Crystal  Symmetry  Method  Result
Au3Tb4Fe  P4/mmm  ML-r2SCAN  elastic constant C<sub>66</sub> 33 GPa
Al4Ni9Sn8Pd2Pt  Fm-3m  ML-r2SCAN  imaginary part of the interband dielectric function at 5 eV 9
BeH<sub>2</sub>Br<sub>2</sub>N<sub>6</sub>ClF<sub>3</sub>  P2<sub>1</sub>/c, #14  ML-r²SCAN + spin-orbit coupling  SOC-induced valence-band spin splitting 0.0 meV
BaSnGe<sub>2</sub>O<sub>6</sub>  C2/c, #15  ML-r²SCAN shifted to the HSE06 gap  direct absorption edge (α = 1 μm⁻¹) 3.5 eV